tetragonal TiAlN2(001) [rock salt (100)] deposited on rhombohedral NaHF2(01-12) was studied in ML-r²SCAN+rVV10 with HSE06 band edges (remark: this method failed a lab check), where its electron injection barrier equals 0.98 eV. Within ML-HSE06, Ta4TiS10 in P4_2/nnm is found to have a predicted bandgap of 0.00 eV.